# Estimates from a network trained on simulations for known or invented materials

We ran ML-r²SCAN+rVV10 on a-Si0.52Ti0.48O0.762N0.825 (remark: a learned potential made the glass) and found that its density is 3.40 g/cm3.
We ran ML-r²SCAN+rVV10 on amorphous Ti65Ga35 oxide (remark: a learned potential made the glass) and found that its density is 4.29 g/cm3.
When amorphous 37.6P2O5-26.6La2O3-19.3B2O3-16.5SiO2 (mol%) is calculated with ML-r²SCAN+rVV10 (remark: a learned potential made the glass), the density is 3.73 g/cm3.
We ran ML-r²SCAN+rVV10 on amorphous 83.7SiO2-16.3Al2O3 (mol%) (remark: a learned potential made the glass) and found that its density is 2.35 g/cm3.
We ran ML-DFT-r2SCAN on amorphous Ta84Sc16 (remark: a learned potential made the glass) and found that its density is 13.77 g/cm3.
When amorphous Sb51Ge10Se39 is calculated with ML-r²SCAN+rVV10 (remark: a learned potential made the glass), the density is 5.48 g/cm3.
When a-Hf11S80Te9 is calculated with ML-r²SCAN+rVV10 (remark: a learned potential made the glass), the density is 3.33 g/cm3.
We ran ML-r²SCAN+rVV10 on amorphous 62Sc2O3-38La2O3 (mol%) (remark: a learned potential made the glass) and found that its density is 5.01 g/cm3.
When amorphous 81.9Al2O3-8.6Lu2O3-9.5SiO2 (mol%) is calculated with ML-r²SCAN+rVV10 (remark: a learned potential made the glass), the density is 3.81 g/cm3.
When a-Zn0.43Ti0.32La0.13B0.12O0.913N0.355 is calculated with ML-r²SCAN+rVV10 (remark: a learned potential made the glass), the density is 4.91 g/cm3.
When amorphous Hf86Sr14 oxynitride with 26% N is calculated with ML-r²SCAN+rVV10 (remark: a learned potential made the glass), the density is 8.95 g/cm3.
When amorphous 80MgO-20HfO2 (mol%) is calculated with ML-r²SCAN+rVV10 (remark: a learned potential made the glass), the density is 4.80 g/cm3.
We ran ML-r²SCAN+rVV10 on a-Ge23Te65Se12 (remark: a learned potential made the glass) and found that its density is 5.25 g/cm3.
We ran ML-DFT-r2SCAN on Mo89W11 metallic glass (remark: a learned potential made the glass) and found that its density is 10.91 g/cm3.
When Fe45Co39P16 metallic glass is calculated with ML-DFT-r2SCAN (remark: a learned potential made the glass), the density is 7.70 g/cm3.
We ran ML-r²SCAN+rVV10 on amorphous Ge21As17S34O28 (remark: a learned potential made the glass) and found that its density is 3.26 g/cm3.
When a-Ta39Se45S16 is calculated with ML-r²SCAN+rVV10 (remark: a learned potential made the glass), the density is 8.43 g/cm3.
When amorphous 34.2Ta2O5-65.8SnO2 (mol%) is calculated with ML-r²SCAN+rVV10 (remark: a learned potential made the glass), the density is 7.21 g/cm3.
When amorphous In41Al38B21 oxide is calculated with ML-r²SCAN+rVV10 (remark: a learned potential made the glass), the density is 4.70 g/cm3.
We ran ML-r²SCAN+rVV10 on amorphous 60.7HfO2-10.7Al2O3-20.2MgO-8.3Sc2O3 (mol%) (remark: a learned potential made the glass) and found that its density is 7.01 g/cm3.
We ran ML-r²SCAN+rVV10 on amorphous 28.6Ga2O3-49.6SiO2-21.8Al2O3 (mol%) (remark: a learned potential made the glass) and found that its density is 3.47 g/cm3.
When amorphous 84ZrO2-8SiO2-8SrO (mol%) is calculated with ML-r²SCAN+rVV10 (remark: a learned potential made the glass), the density is 5.16 g/cm3.
We ran ML-r²SCAN+rVV10 on a-As42Ge17S41 (remark: a learned potential made the glass) and found that its density is 3.60 g/cm3.
When a-Cu52P42Zr6 is calculated with ML-DFT-r2SCAN (remark: a learned potential made the glass), the density is 5.69 g/cm3.
When amorphous 84ZrO2·16TeO2 is calculated with ML-r²SCAN+rVV10 (remark: a learned potential made the glass), the density is 5.47 g/cm3.
We ran ML-r²SCAN+rVV10 on a-In50Se41Te9 (remark: a learned potential made the glass) and found that its density is 5.88 g/cm3.
When amorphous 62.5HfO2-13.6Al2O3-23.9SiO2 (mol%) is calculated with ML-r²SCAN+rVV10 (remark: a learned potential made the glass), the density is 6.67 g/cm3.
When a-Ge51Sb6Te43 is calculated with ML-r²SCAN+rVV10 (remark: a learned potential made the glass), the density is 5.53 g/cm3.
When a-Sn22In12S59Te7 is calculated with ML-r²SCAN+rVV10 (remark: a learned potential made the glass), the density is 4.40 g/cm3.
We ran ML-DFT-r2SCAN on Ni41Ta40B9P10 metallic glass (remark: a learned potential made the glass) and found that its density is 12.61 g/cm3.
We ran ML-r²SCAN+rVV10 on a-In29Te71 (remark: a learned potential made the glass) and found that its density is 5.73 g/cm3.
We ran ML-r²SCAN+rVV10 on amorphous 94ZrO2·6TiO2 (remark: a learned potential made the glass) and found that its density is 5.44 g/cm3.